# Machine-learning estimates for known or invented materials

Crystal  Symmetry  Case  Theory  Remark  Result
Sr₂ZnNiMo₃O₁₃  R3̄m  -  ML-r2SCAN meta-GGA  -  electronic part of the relative permittivity at the r²SCAN level 3.7
amorphous TiO₂-HfO₂-Y₂O₃-Al₂O₃ (molar ratio 42.5:32.5:12.5:12.5)  -  -  ML-r2SCAN+rVV10  a learned potential made the glass  E_form -3.5 eV atom⁻¹
TiIr₆Mo₃  P2₁/m  (1 0 2̄)-oriented surface  an ML model of the study of adsorption in HSE06 (starting from r2SCAN+rVV10's structures)  -  energy of sulfur adsorption with the Heyd–Scuseria–Ernzerhof (HSE06) functional -2.7 eV
InGaAs (In fraction 0.3125)/In₀.₃₁₂₅Al₀.₆₈₇₅As₀.₈₇₅P₀.₁₂₅ heterojunction, coherently strained to (001)-oriented GaP₀.₉₃₇₅Sb₀.₀₆₂₅  -  -  ML-HSE06 + spin-orbit coupling  this method failed a lab check  valence band offset Ev(In₀.₃₁₂₅Ga₀.₆₈₇₅As) − Ev(In₀.₃₁₂₅Al₀.₆₈₇₅As₀.₈₇₅P₀.₁₂₅) 0.4 eV
CrCuGa₂  P4/mmm  -  ML-r2SCAN meta-GGA  -  modulus of rigidity 56 GPa
amorphous Nb₂O₅-doped Ta₂O₅ (12 mol% Nb₂O₅)  -  -  ML-r2SCAN+rVV10  a learned potential made the glass  Young's modulus of elasticity 89 GPa
Lu₂Ni₂Pb  Cmmm  (0 1 0)-oriented surface  ML-r2SCAN meta-GGA  -  r²SCAN adsorption energy of Cl -2.5 eV
K₂As₄O₁₁  C2/m  (0 0 1)-oriented surface  ML-r2SCAN meta-GGA  -  surface energy σ 0.4 J m-2
amorphous Hf₀.₇₈Mg₀.₂₂O₁.₅N₀.₁₉  -  -  ML-r2SCAN meta-GGA  a learned potential made the glass  low-frequency dielectric constant 19
Cu₂ZnGeTe₄  I4̄  -  ML-r2SCAN meta-GGA  -  electronic dielectric constant 15
amorphous Si₀.₉H₀.₁ (mass density 2.258 g cm⁻³)  -  -  ML-r2SCAN meta-GGA  a learned potential made the glass  low-frequency dielectric constant 16
cobalt(II) tantalate  C2/m  -  ML-PBEsol+U  -  static dielectric constant κ 22